Surrogate-model predictions

Within ML-r²SCAN+rVV10, Pm-3m SrMg(110) on P42/mnm CoGa3(001) is found to have a separation work of 2.1 J m-2.

Within ML-r²SCAN+rVV10, a B6O(01-12)/ZnSiN2(010) junction is found to have a separation work of 3.79 J m-2.

a Mo2B(101)/CaTe(100) junction was studied in ML-r²SCAN+rVV10 (remark: this method failed a lab check: work of separation), where its separation work equals 1.41 J m-2.

an IrO2(101)/VB(010) junction was studied in ML-r²SCAN+rVV10, where its separation work equals 5.22 J m-2.

I4/mcm Ta2Si(101) on Pm-3m MgAu(111) was studied in ML-r²SCAN+rVV10, where its separation work equals 2.74 J m-2.

Within ML-r²SCAN+rVV10, a FeSn(0001)/Co2AlSi2(0001) junction is found to have a separation work of 3.17 J m-2.

Within ML-r²SCAN+rVV10, the Pb(001)/B-type pentoxide-structured Ta2O5(110) interface (remark: this method failed a lab check: a work of adhesion's change between two substrates) is found to have an ideal work of separation (W_sep) of 0.63 J m-2.

I41md TaP(001) on I-42d ZnSnAs2(110) was studied in ML-r²SCAN+rVV10 (remark: this method failed a lab check: work of separation), where its separation work equals 3.13 J m-2.

the La(001)/HfO2(110) (polar orthorhombic hafnia type) interface was studied in ML-r²SCAN+rVV10 (remark: this method failed a lab check: a work of adhesion's change between two substrates), where its ideal work of separation (W_sep) equals 1.85 J m-2.

a NiSb2(110)/PtGe(001) junction was studied in ML-r²SCAN+rVV10, where its separation work equals 1.86 J m-2.

Within ML-r²SCAN+rVV10, R-3m Y2C(0001) on Pm-3m Na3OCl(100) (remark: this method failed a lab check: work of separation) is found to have a separation work of 1.58 J m-2.

P6/mmm AlB2(10-12) on I-4 Ni3P(110) was studied in ML-r²SCAN+rVV10, where its separation work equals 2.77 J m-2.

Pm-3m LaMg(100) on Pmc21 InGaN2(110) [wurtzite (10-10)] was studied in ML-r²SCAN+rVV10 (remark: this method failed a lab check: work of separation), where its separation work equals 2.51 J m-2.

a Ta3AlC2(0001)/CdTe(100) junction was studied in ML-r²SCAN+rVV10 (remark: this method failed a lab check: work of separation), where its separation work equals 2.09 J m-2.

an α-W(111)/Ni3P(110) junction was studied in ML-r²SCAN+rVV10, where its separation work equals 4.34 J m-2.

Pm-3m ZrRu(100) on Im-3m W(111) was studied in ML-r²SCAN+rVV10, where its separation work equals 5.5 J m-2.

Within ML-r²SCAN+rVV10, Pm-3m NdHg(110) on P213 CoSi(110) is found to have a separation work of 2.5 J m-2.

a CsICl2(01-12)/V2O5(001) junction was studied in ML-r²SCAN+rVV10, where its separation work equals 0.29 J m-2.

a NiSb2(010)/SrSn2As2(0001) junction was studied in ML-r²SCAN+rVV10, where its separation work equals 0.56 J m-2.

Within ML-r²SCAN+rVV10, AgMg(110) on O-ended PtCoO2(0001) (delafossite structure) (remark: this method has passed no lab check, and failed one on pairs that react) is found to have an ideal work of separation (W_sep) of 3.86 J m-2.

a Fe3Al(100)/BaO(100) junction was studied in ML-r²SCAN+rVV10 (remark: this method failed a lab check: work of separation), where its separation work equals 1.49 J m-2.

Within ML-r²SCAN+rVV10, the V(110)/molybdenum disilicide-structured WSi2(001) interface (remark: this method has passed no lab check, and failed one on pairs that react) is found to have an ideal work of separation (W_sep) of 4.81 J m-2.

a B(11-20)/HfGeO4(001) junction was studied in ML-r²SCAN+rVV10, where its separation work equals 1.95 J m-2.

P-3m1 PtSe2(0001) on P63/mmc Os(10-10) was studied in ML-r²SCAN+rVV10, where its separation work equals 1.72 J m-2.

Within ML-r²SCAN+rVV10, P212121 BaSiO3(001) on Fm-3m NaI(100) is found to have a separation work of 0.48 J m-2.

P-6m2 ZrTe(11-20) on Fm-3m YP(100) was studied in ML-r²SCAN+rVV10, where its separation work equals 1.13 J m-2.

Within ML-r²SCAN+rVV10, a PtCoO2(0001)/NiSb(10-10) junction is found to have a separation work of 3.8 J m-2.

Within ML-r²SCAN+rVV10, a ThN(100)/V3Sn(110) junction is found to have a separation work of 3.02 J m-2.

Within ML-r²SCAN+rVV10, a rhombohedral LaAlO3(11-20)/MgSc2S4(110) junction is found to have a separation work of 1.47 J m-2.

Within ML-r²SCAN+rVV10, a Cu(111)/FeSn(0001) junction is found to have a separation work of 3.19 J m-2.

a CdSiAs2(110)/RbLaS2(10-11) junction was studied in ML-r²SCAN+rVV10, where its separation work equals 0.44 J m-2.

Within ML-r²SCAN+rVV10, Pm-3m SrHg(110) on Pnma ZrGe(110) is found to have a separation work of 1.58 J m-2.